Surrogate-model predictions for materials that may not exist

* rhombohedral BaZr(InO3)2 in R-3: ML-r²SCAN electron effective mass m* 0.45 m_e
* triclinic C2H6N2O in P-1: ML-r2SCAN+rVV10 electron effective mass m* 3.0 m_e
* cubic Ba5Y4NbInO15 in Fm-3m: ML-r²SCAN electron effective mass m* 1.88 m_e
* KTlZnCl4 in P21/m: ML-r2SCAN+rVV10 electron effective mass m* 0.90 m_e
* Rb8F4Br3Cl in R-3m: ML-r2SCAN+rVV10 electron effective mass m* 0.46 m_e
* monoclinic Pu(OH)2Br in P2_1/m: ML-r2SCAN+U electron effective mass m* 19.7 m_e
* triclinic C20H16N2O8 in P-1: ML-r2SCAN+rVV10 electron effective mass m* 6.0 m_e
* monoclinic PbPuBr6 in C2/m: ML-r2SCAN+rVV10 electron effective mass m* 10.8 m_e
* monoclinic AgCu4Ta3O12 in C2: ML-r2SCAN+U electron effective mass m* 5.2 m_e
* monoclinic SrNbO(IO3)5 in Cc: ML-r²SCAN electron effective mass m* 3.1 m_e
* rhombohedral BaCaS2 in R3m: ML-r2SCAN+rVV10 electron effective mass m* 0.50 m_e
* monoclinic RaCr2O6 in C2/m: ML-r2SCAN+U electron effective mass m* 11.2 m_e
* Ba2RaHf8Zr4O18 in Pmm2: ML-r2SCAN+U electron effective mass m* 0.81 m_e
* Cs3LiMgSe2I2 in I-4m2: ML-r2SCAN+rVV10 electron effective mass m* 0.34 m_e
* YB3Au2S9 in R-3: ML-r2SCAN+rVV10 electron effective mass m* 1.09 m_e
* Cs2CdSe2 in Ibam, carriers: electrons: ML-HSE06 with spin-orbit coupling where it matters, over all directions electron effective mass m* 0.275 m_e
* trigonal CaSn2Te3 in P-3m1: ML-r2SCAN+rVV10 electron effective mass m* 0.253 m_e
* BaTeO3 in P41: ML-r²SCAN electron effective mass m* 2.01 m_e
* monoclinic C9H11BrN2S4 in P2_1: ML-r2SCAN+rVV10 electron effective mass m* 6.5 m_e
* monoclinic SrAg2MgF6 in P2_1/c: ML-r²SCAN electron effective mass m* 0.55 m_e
* triclinic Li4BeF6 in P-1: ML-r²SCAN electron effective mass m* 0.73 m_e
* triclinic TlInP2S6 in P-1: ML-r2SCAN+rVV10 electron effective mass m* 0.77 m_e
* Fr2CsBe6As3O9F6 in P63mc: ML-r²SCAN electron effective mass m* 2.40 m_e
* KLiTlI3 in P21/m: ML-r2SCAN+rVV10 electron effective mass m* 0.75 m_e
* triclinic C12H9F4N2O2 in P-1: ML-r2SCAN+rVV10 electron effective mass m* 7.0 m_e
* C14H22P2Pb in Cmcm: ML-r2SCAN+rVV10 electron effective mass m* 1.09 m_e
* monoclinic Cs3MoF6 in P2_1/c: ML-r2SCAN+U electron effective mass m* 0.53 m_e
* triclinic H17C17NO8 in P-1: ML-r2SCAN+rVV10 electron effective mass m* 8.7 m_e
* tetragonal K4H2Se in I4_1/amd: ML-r2SCAN+rVV10 electron effective mass m* 0.74 m_e
* rhombohedral BaLaOAs in R3m: ML-r²SCAN electron effective mass m* 0.50 m_e
* monoclinic La2CuPbBr10 in P2_1: ML-r2SCAN+U electron effective mass m* 17.9 m_e
* RbK2Mg2F7 in P21: ML-r²SCAN electron effective mass m* 0.56 m_e